Estimates from a network trained on simulations (not simulated directly).

Pnma TiSi(001) on Fm-3m MgO(100) was studied in ML-r²SCAN+rVV10 with HSE06 band edges (remark: this method failed a lab check), where its φBn equals 2.82 eV.

A palladium vacancy in Cr₂Pd₂O₅ (P4₂/m) (at the allowed chemical potentials that minimize its formation energy) was studied in ML-r²SCAN with HSE06 band edges (remark: further charges may be stable), where its formation energy with the Fermi level at midgap equals 1.60 eV.